A fitted model's guesses (not simulated directly).

With ML-r²SCAN+U shifted to the HSE06 gap, we obtain for Na2MnFe2F10 (P-1) a refractive index n (λ → ∞) of 1.535.
Calculations on Mg6BiSb2P (P21/c) with ML-r²SCAN+rVV10 shifted to the HSE06 gap yield a refractive index n (λ → ∞) of 3.23.